# Learned estimates of DFT results

In0.375Ga0.625As0.875Sb0.125–In0.9375Al0.0625As0.25P0.75 heterointerface (substrate: InP(001)) / ML-HSE06 + SOC (remark: this method failed a lab check) / conduction band discontinuity ΔE_c (positive if higher in the second layer): 0.24 eV
SrSiAs2 [I-42d], Al on Si's site, in the growth that favours it most / ML-r2SCAN with HSE06 band edges (remark: further charges may be stable) / defect formation energy with E_F halfway between the VBM and CBM: -0.04 eV
P-62m SrP(10-10) on Pnnm PtO2(010) / ML-r2SCAN+rVV10 with HSE06 band edges / valence band discontinuity ΔE_v (positive if higher in the film): 0.76 eV
CuAu(101) on SiO2(0001) (quartz structure) / ML-r2SCAN+rVV10 with HSE06 band edges / Φ_Bn: 2.75 eV
Be2SiCN4 [I-42m], (110) surface / ML-DFT (r2SCAN) / surface formation energy: 2.14 J/m2
Ba1 S4 Sb2 [Cmcm, No. 63] / ML-r2SCAN+rVV10 / average electron effective mass: 0.251 m0
C3 Ti10 V5 [Cmcm, No. 63] / ML-hybrid DFT (HSE06) / predicted electronic band gap: 0.00 eV
RhSnS [P21/c], N on S's site / ML-hybrid DFT (HSE06) (remark: further charges may be stable) / acceptor level (0/-1) above E_v: 0.13 eV